Within ML-r2SCAN, rhombohedral Ca1 Ga1 In2 Pd4 (R-3m, No. 166) is found to have a Fermi-level DOS including spin-orbit effects of 0.36 per eV per atom.